| Crystal | Space group | Theory | Valence spin splitting coefficient α [eV Å] |
|---|---|---|---|
| BaZnSnHgF7 | P-1 | ML-r2SCAN + SOC | 0.0000 |
| C12H14Cl2 | P2_1/c | ML-r2SCAN + SOC | 0.0000 |
| C13H12Br2Ta2OZn | P-1 | ML-r2SCAN + SOC | 0.0000 |
| LaF3 | I4/mcm | ML-r2SCAN + SOC | 0.0000 |
| Cs5Se3 | I4/m | ML-r2SCAN + SOC | 0.0000 |
| rubidium thioarsenate | Pnma | ML-r2SCAN + SOC | 0.0000 |
| Sr6Sb3N | P2_1/c | ML-r2SCAN + SOC | 0.0000 |
| Fr2KNdF6 | P2_1/c | ML-r2SCAN + SOC | 0.0000 |
| C12H12CrO6 | R3 | ML-r2SCAN + SOC | 0.0867 |
| C4H4CuIN2S | P-1 | ML-r2SCAN + SOC | 0.0000 |
| KSc(SO4)2 | C2/m | ML-r2SCAN + SOC | 0.0000 |
| CaZn(SO4)2 | P2_1/c | ML-r2SCAN + SOC | 0.0000 |
| Au2TeO6 | P42/mnm | ML-r2SCAN + SOC | 0.0000 |
| BaCuSiNa3 | Pc | ML-r2SCAN + SOC | 0.1046 |
| Cs2HfH18C13Br4 | P2_1 | ML-r2SCAN + SOC | 0.0937 |
| AgMgI3 | P6_3/mmc | ML-r2SCAN + SOC | 0.0000 |